{"formula": "AlO4Sb", "sg": "Pnna", "case": "(0 1 0) face", "xc": "an ML model of the study of adsorption in HSE06 (starting from r2SCAN's structures)", "energy of hydrogen adsorption with the Heyd–Scuseria–Ernzerhof (HSE06) functional [eV]": -0.53}
{"formula": "O5Sb2", "sg": "C2/m", "case": "300 K", "xc": "ML-r²SCAN", "isotopically pure lattice thermal conductivity [W/m·K]": 17.0}
{"formula": "AlGeMn4Sn", "sg": "P6/mmm", "case": "Sn_Al + Al_Sn antisite pair, charge: 0", "xc": "ML-r²SCAN", "close anti-site pair energy [eV]": 0.54}
{"formula": "Au2Hf2O5", "sg": "P21/c", "case": "(0 0 1) face, from the bulk band edges", "xc": "ML-HSE06", "valence band maximum below the vacuum level [eV]": 6.23}
{"formula": "CsGaSe2", "sg": "Pnma", "case": "(0 0 1) face", "xc": "ML-r2SCAN+rVV10", "valence band maximum below the vacuum level [eV]": 4.86}
{"formula": "a-SiO2/a-HfO2 interface with Lu–Gd oxide interlayer (cation ratio 75:25)", "xc": "ML-r²SCAN", "remark": "a learned potential made the glass; this method failed a lab check; the HfO2 is largely crystalline", "threshold voltage shift [V]": -0.292}
{"formula": "HfNi2Ga/AlN(000-1) interface", "xc": "ML-r2SCAN with HSE06 band edges", "remark": "this method failed a lab check", "Schottky barrier to the conduction band [eV]": 2.48}
{"formula": "Ag(111) on CuAlS2(101)", "xc": "ML-r2SCAN+rVV10 with HSE06 band edges", "remark": "this method failed a lab check", "Schottky barrier to the conduction band [eV]": 1.75}